These calculated values have been blurred a little, so none is exact

Calculations on Ca on Al's site next to Hf on Al's site in α-Al2O3 (R-3c) with approximate HSE06 yield a +1/0 thermodynamic level (from VBM) of 0.61 eV. With approximate HSE06, we obtain for the 1NN complex of a vacant N site with C on the N sublattice in beta-Si3N4 a -2/-3 ionization level above the VBM of 5.91 eV. With approximate HSE06, we obtain for C on O's site next to a vacancy of O in monoclinic HfO2 an energy of the -1/-2 transition above the valence band top of 5.09 eV. With approximate HSE06, we obtain for the 1NN complex of the Sc-on-Mg substitution with N occupying one O site in MgO (Fm-3m) a E(+2/+1) − E_VBM of 0.19 eV. With approximate HSE06, we obtain for the La vacancy in the first coordination shell of an empty O lattice site in hexagonal La2O3 a transition level above valence band (-2/-3) of 4.9 eV.